{"compound": "1L-SnSe2 on a Co (0001) electrode", "method": "ML-r²SCAN+rVV10 with HSE06 band edges", "remark": "this method failed a lab check", "electron injection barrier [eV]": 0.1}
{"compound": "1L-HfSe2 on a TaC (100) electrode", "method": "ML-r²SCAN+rVV10 with HSE06 band edges", "remark": "this method failed a lab check", "electron injection barrier [eV]": 0.2}
{"compound": "1L-MoTe2 on a Zn (10-10) electrode", "method": "ML-r²SCAN+rVV10 with HSE06 band edges", "remark": "this method failed a lab check", "electron injection barrier [eV]": 0.6}
{"compound": "monolayer arsenene on PtTe", "method": "ML-r²SCAN+rVV10 with HSE06 band edges", "remark": "this method failed a lab check", "electron injection barrier [eV]": 1.1}